Machine-learning estimates, not calculations

Compound; Method; Separation work [J m⁻²]
P63/mmc Er(10-11) on P4/nmm Ta2Se(001); ML-estimated r²SCAN+rVV10; 1.7
cubic ZrO2(110) grown on rhombohedral Ga2O3(01-12); ML-estimated r²SCAN+rVV10; 2